These calculated values have been blurred a little, so none is exact.

Estimated migration barrier (in all three dimensions) for diffusion of interstitial Be in lanthanum aluminum oxide (LaAlO₃) (R-3c, rhombohedral, rhombohedral, +2 charge state) (approximate DFT-HSE06): 0.4 eV.
The binding energy (positive if they attract) (Si_Ga(+1) + Sn_Ga(+1) → Si_Ga–Sn_Ga(+2)) obtained with approximate DFT-HSE06 for a nearest-neighbor Si_Ga–Sn_Ga pair in β-Ga₂O₃ (C2/m, monoclinic) is about -0.35 eV.
For the segregation energy (from the interior of Si) of substitutional S on Ge or Si sites at the Si₀.₇₅Ge₀.₂₅/Si(110) interface (1.19×10¹⁴/cm²) (remark: the alloy is an ordered stand-in), approximate DFT-r2SCAN yields -0.09 eV.
The approximate r2SCAN+rVV10 with HSE06 band edges data give the conduction offset (film less substrate) for a film of monoclinic arsenic triselenide (010) on cubic barium fluoride (110) as -3.4 eV.
Approximate DFT-r2SCAN transition level above valence band (-4/-5) for a nearest-neighbor N_O–Ta_Hf pair in hafnium zirconium oxide (HfZrO₄) (Pc, monoclinic, alloy in an ordered configuration) (remark: some electrons of N_O–Ta_Hf(-4) may be the host's own; some electrons of N_O–Ta_Hf(-5) may be the host's own; N_O–Ta_Hf(-5) may not be converged): 5.09 eV.
According to approximate DFT-HSE06, the transition level below conduction band (+1/-1) for a nearest-neighbor Hᵢ–Oᵢ pair in Si-I equals 0.36 eV.
The approximate DFT-r2SCAN number for the top of the highest hop in which the guest moves of Hf-vacancy-assisted migration of Hf-site Sn in hafnium oxide (HfO₂) (Pca2₁, orthorhombic, polar orthorhombic, -4 charge state) (remark: The r2SCAN search in the smaller supercell gave a path whose top lies 0.5 eV above this path's highest saddle in that same cell; The r2SCAN search in 96 sites also met a path whose top is at only about 2.2 eV) is about 2.29 eV.
The short answer is that the approximate r2SCAN+rVV10 with HSE06 band edges hole barrier from the lower sheet into the upper for a bilayer with carbon monofluoride on top of tungsten disulfide (remark: this method failed a lab check: barrier for holes) is 3.35 eV.
We consider P-3m1 CaMg2As2(0001) on Fd-3m La2Zr2O7(110), for which the approximate r2SCAN+rVV10 work of separation is about 1.46 J/m².
We consider the junction between SiGe (96.875% Ge) and Al₀.₆₂₅Ga₀.₃₇₅P₀.₇₅Sb₀.₂₅, (110) orientation, at the in-plane lattice constant of ZnS₀.₆₂₅Te₀.₃₇₅, for which the approximate HSE06+SOC hole barrier from the first layer into the second is about 0.8 eV.
Within the approximate DFT-r2SCAN approximation, the partition energy (inside GaP less inside Si) for an interstitial O atom at the GaP-on-Si(001) interface (1.69×10¹⁴/cm²) takes the value about 1.35 eV.
In the case of a bilayer with tungsten ditelluride on top of platinum disulfide, the electron barrier from the lower sheet into the upper from approximate r2SCAN+rVV10 with HSE06 band edges is 0.59 eV.
Turning to a nearest-neighbor F_O–Hᵢ pair in theta-Al₂O₃, the approximate DFT-HSE06 transition level below conduction band (+2/0) amounts to about 3.09 eV.
